Properties predicted by machine learning for known or invented materials (not calculations):

| crystal | method | remark | conduction band offset of Ta0.7P0.3O2.2 with respect to SiGe [eV] |
|---|---|---|---|
| amorphous Ta0.7P0.3O2.2 on SiGe | ML-r²SCAN with hybrid band edges | a learned potential made the glass; this method failed a lab check | 1.19 |